Crystal  Symmetry  Method  Bulk modulus B [GPa]
MnFeB4  Cmmm  ML-r2SCAN  266
Nb5Cr4Ti  P4/mmm  ML-r2SCAN  164